Values estimated by a neural network for materials that may not exist (not first-principles results)

ML-r2SCAN run on Dy3YGeS7 (No. 40) (remark: without LO-TO splitting) finished: highest phonon wavenumber at q = 0 (without LO–TO splitting) = 367 cm-1
ML-r2SCAN run on Ba4HgSn11O16 (No. 2) (remark: without LO-TO splitting) finished: highest phonon wavenumber at q = 0 (without LO–TO splitting) = 647 cm-1
ML-r2SCAN run on RbSbO3 (No. 34) (remark: without LO-TO splitting) finished: highest phonon wavenumber at q = 0 (without LO–TO splitting) = 764 cm-1
ML-r2SCAN+rVV10 run on La4Sn6O13 (I41/amd) (remark: without LO-TO splitting) finished: highest phonon wavenumber at q = 0 (without LO–TO splitting) = 644 cm-1
ML-r2SCAN run on K7LiMg3Se6O20 (No. 166) (remark: without LO-TO splitting) finished: highest phonon wavenumber at q = 0 (without LO–TO splitting) = 868 cm-1
ML-r2SCAN+rVV10 run on Pb6LaO7Br (No. 63) (remark: without LO-TO splitting) finished: highest phonon wavenumber at q = 0 (without LO–TO splitting) = 580 cm-1
ML-r2SCAN+rVV10 run on Si2Te5 (No. 12) (remark: without LO-TO splitting) finished: highest phonon wavenumber at q = 0 (without LO–TO splitting) = 409 cm-1
ML-r2SCAN run on Ba2Mg2As2BrCl (No. 44) (remark: without LO-TO splitting) finished: highest phonon wavenumber at q = 0 (without LO–TO splitting) = 304 cm-1